Crystal	Space group	System	Theory	Formation energy [eV]
Ni3Ti5V10	R32	neutral v_Ti defect, titanium-rich environment	ML-r2SCAN	2.96
Cr8O24Y7	Pm	neutral V_O defect, oxygen-rich environment	ML-r2SCAN	3.88
Mo2O20Rb4V9	P-1	neutral v_O defect, oxygen-rich environment	ML-r²SCAN+U	5.23
BeHf2Li2N4	R-3m	neutral V_N defect, nitrogen-rich environment	ML-r2SCAN	4.08
Ge7InN2	R-3m	neutral V_N defect, nitrogen-rich environment	ML-r2SCAN	1.48
B7TaY3	Cmcm	neutral V_Ta defect, tantalum-rich environment	ML-r2SCAN	4.48
GeRbTe3Y	P2_1/m	neutral V_Ge defect, germanium-rich environment	ML-r²SCAN+rVV10	1.33
In2OTe2	I41md	neutral O vacancy, O-rich	ML-r²SCAN+rVV10	3.30
Ag2Zr3	C2/m	neutral V_Ag defect, silver-rich environment	ML-r²SCAN+rVV10	1.46
Ca4Mn3Cd	Pmm2	neutral Ca vacancy, Ca-rich	ML-r2SCAN	1.50
Cu2Ge2Sr	I4/mmm	neutral V_Sr defect, strontium-rich environment	ML-r2SCAN	3.88
barium aluminate (BaAl2O4)	P2_1	neutral V_Al defect, aluminum-rich environment	ML-r2SCAN	12.48